- C6H4AgN3O3 (space group P-1): ML-DFT-HSE06 estimated band gap 3.35 eV
- BaRuF5 (space group P21/c, no. 14): ML-r2SCAN+U and HSE06 electronic permittivity 2.55
- TiGe2O6 (space group C2, no. 5): ML-DFT-r2SCAN static dielectric constant 6.06
- BaTiO3(110) [P4mm] on a MgF2(101) [P42/mnm] substrate, fit 2: ML-r2SCAN+rVV10 (remark: this method failed a lab check) work of separation 1.27 J/m²
- Ti(10-10) [P63/mmc] on a ScAlN2(110) [Pmc21] [wurtzite (10-10)] substrate: ML-r2SCAN+rVV10 (remark: this method failed a lab check) work of separation 3.33 J/m²
- MgInSiSe5 (space group C2/m): ML-r2SCAN+rVV10 and HSE06 electronic permittivity 6.42
- SrAu2V3O12 (space group C2/c, no. 15): ML-r2SCAN+U formation energy -1.80 eV per atom
- HfCoSi(201) surface (space group Pnma, no. 62): ML-DFT-r2SCAN surface energy 2.44 J/m²
- Np3Cd2Pd3Pb4O18 (space group C2/m, no. 12): ML-DFT-r2SCAN hole mass 3.7 m_e
- W3Po2Se4 (space group Cmcm), (001) surface: ML-r2SCAN+rVV10 surface energy 0.21 J/m²
- ordered CuTe0.5S1.5 (space group Cc, no. 9), Cu vacancy hopping, ion charge: 2, path: the easiest: ML-HSE06 on a learned potential's paths migration barrier 0.66 eV
- SmRhSn (space group Pnma), (210) surface: ML-DFT-r2SCAN adsorption energy of NH3 by r2SCAN -1.03 eV